Output of a DFT surrogate for materials that may not exist (not calculations):

Calculations on YHfScPtW2 in #194 with ML-r2SCAN yield an intrinsic resistivity at 300 K of 51 uOhm cm.

With ML-r2SCAN with HSE06 band edges, we obtain for a cobalt dopant on a copper site (Co(Cu)) in Cu2SiSe3 in #9 (at the defect's most favorable μ limit) (remark: further charges may be stable) a defect formation energy at mid-gap of 0.84 eV.

Calculations on Ac2MnO2Te2 in #12 with ML-r2SCAN yield a mh* of 1.27 mₑ.

Calculations on the (10-11) surface of K3AgS2 in R-3c with ML-r2SCAN+rVV10 yield a γ_surf of 0.37 J/m².

Calculations on an aluminum dopant on a zinc site (Al(Zn)) in zinc orthotitanate in #122 with ML-HSE06 (remark: further charges may be stable) yield an E(+/0) - E_VBM of 4.24 eV.

With ML-r2SCAN+rVV10, we obtain for a-Si0.68Zr0.19Al0.13O1.935 (remark: a learned potential made the glass) a formation energy per atom (E_form) of -3.10 eV atom⁻¹.

Calculations on the InAs/In0.25Al0.75As0.125Sb0.875 heterojunction (substrate: GaSb(110)) with ML-HSE06 + SOC (remark: this method failed a lab check) yield a conduction-band offset (In0.25Al0.75As0.125Sb0.875 minus InAs) of 1.41 eV.

Calculations on Mg on Al's site in Cu3GaAl2Se6 in C2 with ML-HSE06 (remark: further charges may be stable) yield an E(0/-) - E_VBM of 0.05 eV.

With ML-r2SCAN+rVV10, we obtain for CaZnSe2 in #31 an E_f of -1.47 eV atom⁻¹.

With ML-r2SCAN, we obtain for Y2PdZn in P4/mmm a compression modulus of 79 GPa.

With ML-HSE06, we obtain for U2Fe3CoBi6As2H4 in #12 an estimated bandgap energy of 0.00 eV.

With ML-r2SCAN, we obtain for WO(P2O7) in P21/c a Tr(κL)/3 of the isotopically pure material at 300 K (BTE, r2SCAN functional) of 2.72 W/m-K.

With ML-r2SCAN+rVV10, we obtain for LaCeN2I in #11 an average electron effective mass of 19.5 mₑ.

Calculations on Na3ScRh2O6 in C2/m with ML-r2SCAN (remark: without LO-TO splitting) yield a maximum zone-center phonon frequency (no LO-TO splitting) of 568 cm^-1.

With ML-HSE06 + SOC, we obtain for the In0.5Al0.125Ga0.375P/ZnSSe (75% Se) heterojunction (substrate: GaAs(110)) (remark: this method failed a lab check) a valence-band offset (In0.5Al0.125Ga0.375P minus ZnS0.25Se0.75) of 0.51 eV.

With ML-r2SCAN+rVV10, we obtain for a-Sn0.39In0.29Si0.26Zn0.06O1.795 (remark: a learned potential made the glass) a mass density of 5.52 g/cm³.